Estimates for ideal, clean interfaces

At the ML-r2SCAN+rVV10 level, Fd-3m YNi2(111) on F-43m ZnTe(111)A (remark: this method failed a lab check: work of separation) shows an interfacial work of separation of 2.26 J/m².

At the ML-r2SCAN+rVV10 level, a film of TmAu(100) on TiSi2(021) [Cmcm] shows an interfacial work of separation of 3.09 J/m².

At the ML-r2SCAN+rVV10 level, a film of TbTe(100) on YGe3(010) shows an interfacial work of separation of 1.47 J/m².

According to ML-r2SCAN+rVV10, a film of Mo3Ge(100) on La2O2S(0001) (remark: this method failed a lab check: work of separation) has an interfacial work of separation of 1.45 J/m².

At the ML-r2SCAN+rVV10 level, a film of MgCu2(100) on ZrN(100) shows an interfacial work of separation of 1.88 J/m².

At the ML-r2SCAN+rVV10 level, a film of HoTe(100) on HgIn(10-14) shows an interfacial work of separation of 1.12 J/m².

At the ML-r2SCAN+rVV10 level, Fd-3m Si(111) on F-43m ZnS(111)B shows an interfacial work of separation of 1.64 J/m².

At the ML-r2SCAN+rVV10 level, a film of VTc(100) on AgCd2GaS4(100) (remark: this method failed a lab check: work of separation) shows an interfacial work of separation of 2.89 J/m².

According to ML-r2SCAN+rVV10, a film of PtCoO2(0001) on monoclinic MoO2(010) has an interfacial work of separation of 3.64 J/m².

According to ML-r2SCAN+rVV10, a film of TiN(100) on cubic CsPbBr3(100) (remark: this method failed a lab check: work of separation) has an interfacial work of separation of 0.71 J/m².

At the ML-r2SCAN+rVV10 level, a film of TiSi2(021) [Cmcm] on hexagonal Co(10-10) shows an interfacial work of separation of 3.55 J/m².

According to ML-r2SCAN+rVV10, a film of CoPt(101) on Zn(0001) has an interfacial work of separation of 3.27 J/m².

At the ML-r2SCAN+rVV10 level, a film of Ca(100) on SrTe(100) (remark: this method failed a lab check: work of separation) shows an interfacial work of separation of 0.59 J/m².

At the ML-r2SCAN+rVV10 level, a film of Pt3Ge(101) on Gd2BiO2(001) shows an interfacial work of separation of 3.29 J/m².

According to ML-r2SCAN+rVV10, P-62m Pd2Si(0001) on I4/mmm Mn2Au(001) has an interfacial work of separation of 3.13 J/m².

According to ML-r2SCAN+rVV10, a film of NaI(100) on CuBS2(101) has an interfacial work of separation of 0.5 J/m².

According to ML-r2SCAN+rVV10, P4/nmm SrTiN2(001) on Fm-3m SrS(100) has an interfacial work of separation of 0.49 J/m².

According to ML-r2SCAN+rVV10, a film of Ti5Te4(110) on GeSb2Te4(0001) (remark: this method failed a lab check: work of separation) has an interfacial work of separation of 0.37 J/m².

According to ML-r2SCAN+rVV10, Fd-3m PrPt2(111) on Fm-3m Co2FeAl(100) has an interfacial work of separation of 3.72 J/m².

At the ML-r2SCAN+rVV10 level, a film of ScB12(110) on monoclinic HfZrO4(001) [ferroelectric hafnia (100)] (remark: this method failed a lab check: work of separation) shows an interfacial work of separation of 2.51 J/m².

At the ML-r2SCAN+rVV10 level, a film of BiTi8O7(010) on Na2PtO2(001) (remark: this method failed a lab check: work of separation) shows an interfacial work of separation of 1.07 J/m².

According to ML-r2SCAN+rVV10, a film of YGe(001) on Mg(0001) has an interfacial work of separation of 1.39 J/m².

At the ML-r2SCAN+rVV10 level, a film of Pd2Ge(11-21) on RuGa2(111) (remark: this method failed a lab check: work of separation) shows an interfacial work of separation of 2.62 J/m².

At the ML-r2SCAN+rVV10 level, a film of ErMg(111) on AuSn4(010) shows an interfacial work of separation of 2.52 J/m².

According to ML-r2SCAN+rVV10, a film of hexagonal Co(10-10) on Sr4P2O(101) (remark: this method failed a lab check: work of separation) has an interfacial work of separation of 1.79 J/m².

At the ML-r2SCAN+rVV10 level, a film of MgTa2O6(100) on Ca3SnO(100) shows an interfacial work of separation of 1.05 J/m².

According to ML-r2SCAN+rVV10, W(110) on B-ended Ta2B(001) (CuAl2 structure) (remark: this method has passed no lab check, and failed one on pairs that react) has an interfacial work of separation of 5.98 J/m².

According to ML-r2SCAN+rVV10, a film of K2S(110) on K2UO4(001) has an interfacial work of separation of 0.29 J/m².

At the ML-r2SCAN+rVV10 level, a film of Ge(110) on Rb2O(110) shows an interfacial work of separation of 1.14 J/m².

At the ML-r2SCAN+rVV10 level, Pm-3m LaPb3(100) on R-3m Bi2Se3(0001) (remark: this method failed a lab check: work of separation) shows an interfacial work of separation of 0.92 J/m².

At the ML-r2SCAN+rVV10 level, a film of V2C(110) on CuGaS2(110) (remark: this method failed a lab check: work of separation) shows an interfacial work of separation of 3.11 J/m².

At the ML-r2SCAN+rVV10 level, a film of Hf3Ge2(100) on ZrSiSe(001) shows an interfacial work of separation of 1.75 J/m².